compound & symmetry & system & functional & remark & result \\
\hline
MgGa2 on CdZnTe2(110) & - & - & ML-DFT (r2SCAN) & - & specific interface energy γ$_i$ 0.23 J m⁻² \\
SrF$_2$(111) (fluorite type)–Y(0001) interface & - & - & ML-r2SCAN+rVV10 with HSE06 band edges & - & Φ$_{Bn}$ 1.61 eV \\
Zr(0001)/NdOBr(001) interface & - & - & ML-r2SCAN+rVV10 with HSE06 band edges & this method failed a lab check; 4f levels left out & Φ$_{Bn}$ 1.27 eV \\
Al–B glass (74 at.% Al and 26 at.% B) & - & - & ML-DFT (r2SCAN) & a learned potential made the glass & density 3.36 g cm⁻³ \\
Hf-Ta-Co-Ga compound HfTaCo$_3$Ga & Cmc2$_1$ & - & ML-DFT (r2SCAN) & - & modulus of elasticity in shear 84 GPa \\
amorphous Si$_{0.43}$Sn$_{0.3}$Ga$_{0.27}$O$_x$ & - & - & ML-DFT (r2SCAN) & a learned potential made the glass & low-frequency dielectric constant 8.1 \\
MgF$_2$(110) with a Co$_2$B(101) overlayer & - & - & ML-r2SCAN+rVV10 & this method failed a lab check & interfacial work of separation 0.68 J m⁻² \\
Sm-Rh-Hg compound Sm$_{11}$Rh$_4$Hg$_9$ & Cmmm & (041) facet & ML-DFT-PBEsol & - & work function φ 3.27 eV \\
CaNb$_3$Ag$_3$O$_6$F$_8$ & R32 & - & ML-DFT (r2SCAN) & - & average electron effective mass 2.32 m_e \\
double-layer VIrTe$_3$ & - & - & ML-r2SCAN+rVV10 & this method failed a lab check & work of adhesion 0.393 J m⁻² \\
actinium rhodium hydride Ac$_4$RhH$_{12}$ & Im$\bar{3}$m & (310) facet & ML-DFT (r2SCAN) & - & work function φ 2.29 eV \\
Fm-3m KBr(100) on R3m InSe(0001) & - & - & ML-r2SCAN+rVV10 with HSE06 band edges & - & valence-band offset (KBr minus InSe) -1.04 eV \\
Hf$_{0.5}$B$_{0.5}$O$_{1.07}$N$_{0.46}$–ML MoTe$_2$ interface & - & - & ML-r2SCAN with hybrid band edges & a learned potential made the glass; this method failed a lab check & CBO (Hf$_{0.5}$B$_{0.5}$O$_{1.07}$N$_{0.46}$ relative to MoTe$_2$) 1.63 eV \\
MgHgZn2Se4 & I-42m & - & ML-DFT (r2SCAN) & - & clamped-ion permittivity ε$_∞$ computed with the r2SCAN functional 6.51 \\
zinc cadmium mercury telluride Zn$_4$Cd$_2$Hg$_3$Te$_9$ & Imm2 & - & ML-DFT (r2SCAN) & - & direction-averaged phonon thermal conductivity of the isotopically pure crystal at room temperature from the Boltzmann transport equation with r2SCAN 1.22 W/m-K \\
monolayer PbI2 on W(110) & - & - & ML-r2SCAN+rVV10 & - & ideal work of separation (unrelaxed) 2.02 J m⁻² \\
Y$_{12}$TePtS$_3$ & P$\bar{3}$m1 & - & ML-DFT (r2SCAN) & - & enthalpy of formation -1.09 eV per atom \\
Mo-Ir compound Mo$_3$Ir & P4/mmm & (111) facet & ML-DFT (r2SCAN) & - & work function φ 4.32 eV \\
Fe-Au compound FeAu$_3$ & Pm$\bar{3}$m & - & ML-DFT-PBEsol & - & electrical resistivity at 300 K 18.9 micro-ohm cm \\
zinc indium oxide Zn$_3$In$_2$O$_6$ & P1 & - & ML-DFT (r2SCAN) & - & enthalpy of formation -1.68 eV per atom \\
AuZn(100)/BaO(100) interface & - & - & ML-r2SCAN+rVV10 with HSE06 band edges & this method failed a lab check & Φ$_{Bn}$ 0.51 eV \\
ZrO$_2$ with a crystalline RuC overlayer, interfacial oxygen 4.5 nm⁻² & - & - & ML-DFT (r2SCAN) & a learned potential made the glass; this method failed a lab check & gate electrode EWF 4.43 eV \\
Y-Pd-Ga compound Y$_2$Pd$_3$Ga$_2$ & Cmc2$_1$ & - & ML-DFT (r2SCAN) & - & modulus of elasticity in shear 32.9 GPa \\
BaCu3O4 & Pm-3n & - & ML-r2SCAN+U+rVV10 & - & incompressibility 154 GPa \\